Estimates, from a fitted model

# ML-estimated band gap [eV]
FeK₃Cl₆ | 2.23
YbF2.5Cl0.5 | 4.65
Cu₂GeSe₀.₂₅S₂.₇₅ | 1.55
BiOBr₀.₉I₀.₁ | 2.29
Ti₃TeNb₂F₂₆ | 4.45
AgPO₄ | 1.78
SiC0.9Ni0.1 | 2.12
hexagonal LuGdFe₂O₆ (P6₃cm) | 1.80
MgCd2Te3 | 2.16
CuBa₂Se₃ | 1.41
Tl₂K₂Cl₆ | 2.71
Rb2SbTeClO9 | 4.11
MgSiAs₁.₉₉P₀.₀₁ | 1.87
CeGa₃S₆ | 2.27
Ag₂ZrF₂S₂O₆ | 3.53
LaMnIn6PO10 | 2.01
rhombohedral K₀.₉₅TmCs₀.₀₅S₂ (R-3m) | 3.98
Nb₅Ca₃NO₁₄ | 2.92
Ga₂Se₁.₃Te₁.₇ | 1.54
NiEu₂SrO₆ | 1.46
rhombohedral ZnP₀.₉₅B₀.₀₅Se₃ (R-3) | 2.44
FeSc1.4Nd0.6S4 | 1.05
cubic Sr₃N₀.₈₉₂₄I₀.₀₂₇₆O₀.₀₆Sb (Pm-3m) | 1.16
CoBe₃SbP₂ | 0.55
Al₀.₈₃Ga₀.₁₇P | 2.46
Pm-3m Ca2.97V0.03SbN | 1.23
Rb2.1Cs0.9NdBr6 | 4.96
NiC₂Se₂N₂ | 2.23
Cd₈Zn₃Al₆Te₆Se₁₄ | 2.37
Sr4Mg0.94Ca0.06Si2N6 | 3.12
Lu₀.₉Eu₀.₁PO₄ | 8.04
GaAs₀.₈₇Bi₀.₁₃ | 0.67